Surrogate-model predictions

We ran ML-HSE06 on an As_Hf substitution next to Br at an O site in monoclinic HfO2 (remark: shallow levels aren't counted) and found that its 0/-2 level, VBM-referenced is 4.47 eV.